{"compound": "amorphous Ba45Pb42Te8Nb5 oxide", "method": "ML-r2SCAN+rVV10", "remark": "a learned potential made the glass", "Young's modulus [GPa]": 31}
{"compound": "Li3Sr3La5O12", "space_group": "Pm", "system": "Vac_La migration, ion charge: 2, path: the easiest", "method": "ML-r2SCAN on a learned potential's paths", "migration barrier [eV]": 2.1}
{"compound": "Cu15CdCr4", "space_group": "P-6m2", "system": "(10-11) face", "method": "ML-PBEsol", "surface energy [J/m2]": 1.8}
{"compound": "Rb3Al3NiSn4F26", "space_group": "P1", "method": "ML-r²SCAN", "hole mass [m_e]": 15}